Surrogate-model predictions

- sapphire (Al2O3), Ca on Al's site next to Mo on Al's site: ML-predicted HSE06 binding energy (positive if they attract) (Ca_Al(-1) + Mo_Al(+3) → Ca_Al–Mo_Al(+2)) 1.54 eV
- HfZrO4 (Pc), Al substituting for Zr and a vacancy left by a missing Zr atom on neighbouring sites, an ordered alloy: ML-estimated HSE06 Fermi-level-dependent binding energy at the conduction band's bottom 0.06 eV
- wurtzite AlN (P63mc), Te at a site normally held by N as a nearest neighbour of the Se-on-N substitution: ML-predicted HSE06 complex binding energy for total charge 0 0.62 eV
- monoclinic HfO2, complex of Zr replacing a Hf atom and interstitial Na: estimated HSE06 energy lowering upon pairing, Zr_Hf(0) + Na_i(+1) → Zr_Hf–Na_i(+1) 0.04 eV
- diamond cubic Si (Fd-3m), N on Si's site next to interstitial Mn: surrogate HSE06 binding energy of the +1 complex 1.86 eV
- CuAu-I ordered InGaAs2, Ti occupying one Ga site in the first coordination shell of N on the As sublattice, an ordered alloy: ML-estimated HSE06 binding energy (positive if they attract) (N_As(0) + Ti_Ga(+1) + 2 e⁻ → N_As–Ti_Ga(-1)) 0.15 eV
- InGaZnO4 (P2/m), Sn on Ga's site next to Ta on Ga's site, an ordered alloy: estimated HSE06 defect-pair binding energy for Sn_Ga(+1) + Ta_Ga(+2) + 2 e⁻ → Sn_Ga–Ta_Ga(+1) -0.5 eV
- zinc-blende GaAs (F-43m), Lu on Ga's site next to Sr on Ga's site: ML-predicted HSE06 reaction energy gain for Lu_Ga(0) + Sr_Ga(-1) → Lu_Ga–Sr_Ga(-1) -0.02 eV
- tetragonal SrTiO3, La substituting for Sr directly beside Sn on the Sr sublattice: estimated HSE06 charge-neutral pair binding energy -0.08 eV
- cubic Y2O3 (Ia-3), nearest-neighbor pair of a nitrogen interstitial and a carbon interstitial: estimated HSE06 binding energy of the complex formed via C_i(+2) + N_i(+1) → C_i–N_i(+3) 2.23 eV
- h-BN (P63/mmc), Sc on B's site next to interstitial Li: estimated HSE06 binding energy associated with Sc_B(0) + Li_i(-1) → Sc_B–Li_i(-1) 2.26 eV
- β-Ga2O3, first-neighbour pair formed by the Hf-on-Ga substitution and Lu at a site normally held by Ga: estimated HSE06 reaction energy gain for Hf_Ga(+1) + Lu_Ga(0) → Hf_Ga–Lu_Ga(+1) 0.07 eV
- 4H-SiC, Be replacing a Si atom next to In substituting for C: ML-predicted HSE06 binding energy (positive if they attract) (Be_Si(-1) + In_C(+1) → Be_Si–In_C(0)) 3.15 eV
- monoclinic ZrO2 (P21/c), Sb on the Zr sublattice with Ba substituting for Zr as its nearest neighbour: ML-estimated HSE06 binding energy with pair and constituents neutral 2.8 eV
- C (Fd-3m), Ga on C's site next to a vacancy of C: surrogate HSE06 defect-pair binding energy for Ga_C(-1) + v_C(-2) → Ga_C–v_C(-3) 6.52 eV
- bixbyite In2O3, O_i interstitial beside substitutional Re on the In sublattice: estimated HSE06 binding energy with pair and constituents neutral 2.37 eV
- hexagonal La2O3, Sn on La's site next to Sr on La's site: surrogate HSE06 pair binding energy at total charge 0 0.26 eV
- zinc-blende InP, nearest-neighbour configuration of Ga on the P sublattice and Se occupying one P site: ML-HSE06 binding energy, neutral complex from neutral partners 0.92 eV
- wurtzite GaN, Nb on the Ga sublattice in the first coordination shell of F at a site normally held by N: ML-predicted HSE06 binding energy (positive if they attract) (between neutral defects) 0.91 eV
- α-quartz SiO2 (P3221), 1NN complex of a single Re atom replacing Si with Br on the O sublattice: ML-predicted HSE06 E_B (neutral) 2.2 eV
- 2H-MoS2 (P63/mmc), Sn substituting for Mo adjacent to Y occupying one Mo site: ML-estimated HSE06 complex binding energy for total charge -2 -0.06 eV
- zinc-blende ZnTe, N_Te-P_Te complex: ML-predicted HSE06 neutral binding energy -0.23 eV
- rutile GeO2 (P42/mnm), interstitial C immediately neighbouring substitutional Ga on the Ge site: ML-estimated HSE06 binding energy (positive if they attract) (Ga_Ge(-1) + C_i(+2) → Ga_Ge–C_i(+1)) 1.27 eV
- β-Si3N4, B on Si's site next to Fe on Si's site: ML-estimated HSE06 binding energy associated with B_Si(0) + Fe_Si(+1) → B_Si–Fe_Si(+1) 0.52 eV
- HfSiO4 (I41/amd), nearest-neighbor pair of a Co atom at an interstitial site and substitutional Si on the Hf sublattice: ML-estimated HSE06 pair binding energy for a Fermi level at the valence band's top 0.9 eV
- Ge-I, Bi_Ge-Cr_i pair: ML-predicted HSE06 energy released by the reaction Bi_Ge(+1) + Cr_i(+1) → Bi_Ge–Cr_i(+2) -0.15 eV